crystal & symmetry & functional & specific heat at constant volume at 298 K [J g⁻¹ K⁻¹] \\
\hline
Sr6YMn(BO3)6 & P-1 & ML-r2SCAN+U & 0.532 \\
CuScSb$_{2}$ & P4/nmm & ML-DFT (r2SCAN) & 0.273 \\
MgCuScTe$_{3}$ & P2$_{1}$/m & ML-DFT (r2SCAN) & 0.280 \\
ordered Mg$_{0.625}$Zn$_{0.375}$O & R$\bar{3}$m & ML-r2SCAN+U & 0.700 \\
MnBeTeO$_{6}$ & P312 & ML-r2SCAN+U & 0.513 \\
PrIrH6 & R-3m & ML-DFT (r2SCAN) & 0.273 \\
Mg2GaPN4 & I-4 & ML-DFT (r2SCAN) & 0.627 \\
BaMgAg2Se2F2 & P4mm & ML-DFT (r2SCAN) & 0.331 \\
NaBa4V3O12 & Im-3m & ML-DFT (r2SCAN) & 0.435 \\
RhFeBa$_{3}$O$_{6}$ & R$\bar{3}$c & ML-DFT (r2SCAN) & 0.344 \\
BiCu$_{2}$O$_{6}$As & Pnma & ML-DFT (r2SCAN) & 0.381 \\
AuCoNi$_{2}$ & Imm2 & ML-DFT (r2SCAN) & 0.250 \\
MgHgZn2Se4 & I-42m & ML-r2SCAN+rVV10 & 0.281 \\
Na7ZnCu2P22 & P1 & ML-DFT (r2SCAN) & 0.680 \\
Cr$_{6}$Zn$_{2}$Be$_{4}$Sr$_{3}$S$_{18}$ & P2/m & ML-DFT (r2SCAN) & 0.539 \\
Cd$_{2}$CaO$_{3}$ & P$\bar{3}$m1 & ML-DFT (r2SCAN) & 0.415 \\